Ag2CdSiS4 (I-42m), Pt on Ag's site; ML-r2SCAN, against HSE06's band edges; ionization energy of the deepest defect level, measured from the nearer band edge 0.78 eV
Ba3Ac3Y5O15 (P21/m), Mn_Ac defect; ML-r2SCAN, against HSE06's band edges; ionization energy of the deepest defect level, measured from the nearer band edge 2.03 eV
Mg3V2O8 (Cmce), Mn_V defect; ML-r2SCAN, against HSE06's band edges; ionization energy of the deepest defect level, measured from the nearer band edge 1.93 eV
SrSiO3 (C2/c), Rb_i defect; ML-r2SCAN, against HSE06's band edges; ionization energy of the deepest defect level, measured from the nearer band edge 1.06 eV
Ba2RhTaO6 (Fm-3m), Tl_Ba defect; ML-r2SCAN, against HSE06's band edges; ionization energy of the deepest defect level, measured from the nearer band edge 0.76 eV
ZrO2 (P21/c), H_i defect; ML-r2SCAN, against HSE06's band edges; ionization energy of the deepest defect level, measured from the nearer band edge 1.08 eV
YTaO4 (C2/c), interstitial Na; ML-r2SCAN, against HSE06's band edges; ionization energy of the deepest defect level, measured from the nearer band edge 0.90 eV
CaGeN2 (Pbca), Sn_Ca defect; ML-r2SCAN, against HSE06's band edges; ionization energy of the deepest defect level, measured from the nearer band edge 1.40 eV
ZnAlPS (R3m), As_S defect; ML-r2SCAN, against HSE06's band edges; ionization energy of the deepest defect level, measured from the nearer band edge 0.57 eV
ordered Mg0.5Cd0.5GeP2 (I-4), C_P defect; ML-r2SCAN, against HSE06's band edges; ionization energy of the deepest defect level, measured from the nearer band edge 0.379 eV
ordered Zn0.75Cd0.25Se (P-43m), Cu_Zn defect; ML-r2SCAN, against HSE06's band edges; ionization energy of the deepest defect level, measured from the nearer band edge 0.94 eV
Bi3IrO6 (R-3), Mg_i defect; ML-r2SCAN, against HSE06's band edges; ionization energy of the deepest defect level, measured from the nearer band edge 0.86 eV
chalcopyrite MgGeAs2, Li_Mg defect; ML-r2SCAN, against HSE06's band edges; ionization energy of the deepest defect level, measured from the nearer band edge 0.174 eV
ScY3O6 (C2), N_i defect; ML-r2SCAN, against HSE06's band edges; ionization energy of the deepest defect level, measured from the nearer band edge 2.58 eV
Cu7ScAl6O14 (R-3), N_O defect; ML-r2SCAN, against HSE06's band edges; ionization energy of the deepest defect level, measured from the nearer band edge 0.73 eV
Ag2BeSiS4 (I-4), Te_i defect; ML-r2SCAN, against HSE06's band edges; ionization energy of the deepest defect level, measured from the nearer band edge 1.24 eV
CuAu2TaTe4 (Pma2), interstitial Zn; ML-r2SCAN+rVV10, against HSE06's band edges; ionization energy of the deepest defect level, measured from the nearer band edge 0.455 eV
ZnS (P63mc), N_i defect; ML-r2SCAN, against HSE06's band edges; ionization energy of the deepest defect level, measured from the nearer band edge 1.42 eV
MoN2 (P-6m2), Ge_N defect; ML-r2SCAN, against HSE06's band edges; ionization energy of the deepest defect level, measured from the nearer band edge 0.404 eV
PdSnS3 (C2/m), Sb_Sn defect; ML-r2SCAN+rVV10, against HSE06's band edges; ionization energy of the deepest defect level, measured from the nearer band edge 0.71 eV
RaGe7P12 (R-3), In_Ge defect; ML-r2SCAN, against HSE06's band edges; ionization energy of the deepest defect level, measured from the nearer band edge 0.364 eV
ordered Hf0.5Ti0.5O2 (P21212), F_i defect; ML-r2SCAN, against HSE06's band edges; ionization energy of the deepest defect level, measured from the nearer band edge 1.83 eV
BiGa3O6 (P-1), Ga on Bi's site; ML-r2SCAN, against HSE06's band edges; ionization energy of the deepest defect level, measured from the nearer band edge 1.26 eV
LiTaO3 (R3c), Hf_Ta defect; ML-r2SCAN, against HSE06's band edges; ionization energy of the deepest defect level, measured from the nearer band edge 0.99 eV
ZnInAl2AsSe4 (P1), Sn_Se defect; ML-r2SCAN+rVV10, against HSE06's band edges; ionization energy of the deepest defect level, measured from the nearer band edge 1.05 eV
Cd2SiS4 (I-42m), P_S defect; ML-r2SCAN+rVV10, against HSE06's band edges; ionization energy of the deepest defect level, measured from the nearer band edge 1.61 eV
Sc2O3 (R-3c), Mg_i defect; ML-r2SCAN, against HSE06's band edges; ionization energy of the deepest defect level, measured from the nearer band edge 0.88 eV
LiCuAl2S4 (I-4), C_i defect; ML-r2SCAN, against HSE06's band edges; ionization energy of the deepest defect level, measured from the nearer band edge 1.52 eV
PbS (Cmcm), O_i defect; ML-r2SCAN+rVV10, against HSE06's band edges; ionization energy of the deepest defect level, measured from the nearer band edge 0.460 eV
TiO2 (Pbca), Sc on Ti's site; ML-r2SCAN, against HSE06's band edges; ionization energy of the deepest defect level, measured from the nearer band edge 0.61 eV
La3(Se2O5)(SeO3)3F (P21), La_Se defect; ML-r2SCAN, against HSE06's band edges; ionization energy of the deepest defect level, measured from the nearer band edge 1.96 eV
Li2GeS3 (P61), P_S defect; ML-r2SCAN+rVV10, against HSE06's band edges; ionization energy of the deepest defect level, measured from the nearer band edge 1.62 eV